Surrogate-model predictions

Q: What does ML-predicted DFT-HSE06 give for the complex formed by N at the O position and P at the O position (N<sub>O</sub>–P<sub>O</sub>) in baddeleyite-type hafnium dioxide?
A: The binding energy (positive if they attract) (Fermi level at the conduction band's bottom) is -0.17 eV.